crystal; symmetry; method; estimated band gap [eV]
ZrNbAg₂Te₂; Pnn2; ML-HSE06; 0.0
KCuPu₂S₄; Cmcm; ML-G0W0 with spin-orbit coupling; 1.0
Sc₉Ga₅S₂₁; Pna2₁; ML-HSE06; 2.6
ScTaCo₂Sb₂; Pmn2₁; ML-HSE06 with spin-orbit coupling; 1.2
KCuBeS₂; P2/c; ML-HSE06; 3.4
ScAl₂N₃; Imm2; an ML model of an optimally tuned hybrid with spin-orbit coupling; 4.3
SbMgCdInO₆; R3; ML-HSE06; 3.3
Mn₂Tl₂MoP₄O₁₉; C2; ML-HSE06; 2.0
Ba2CaBi2; Ibam; ML-HSE06; 1.1
Y2In2PS3; P3m1; ML-HSE06; 0.0
Rb₉Sc₆Ta₃O₂₂; I4̄2m; ML-HSE06; 3.2
BaSr₈Mo₃O₁₈; P1; ML-HSE06; 3.6